Compound	Symmetry	Method	Result
Ag2CaI4	I-42m, tetragonal	ML-r2SCAN+rVV10 shifted to the HSE06 gap	predicted onset above band gap 0.05 eV
Sn2SiO3	P-1, triclinic	ML-r2SCAN+U+rVV10	volume 17 Å³/atom
Ba2Mg5Al5	Pmmm, orthorhombic	ML-r2SCAN	unscreened plasma energy of free electrons 4.4 eV
Mg2Zr2In3	R3m, rhombohedral	ML-r2SCAN	resistivity times mean free path along worst axis 37 ×10⁻¹⁶ Ω m²
AgZnTe4	P2/m, monoclinic	ML-r2SCAN+rVV10	mean sound speed 1.8 km/s
Ba3CoRuO6	C2/c, monoclinic	ML-r2SCAN+U	vibrational free energy (50 K) 49 meV/atom
La2NiSnS6	Pm, monoclinic	ML-HSE06	predicted least direct gap 1.8 eV
Li2CaCeS4	P2/m	ML-r2SCAN shifted to the HSE06 gap	refractive index at 589 nm 2.7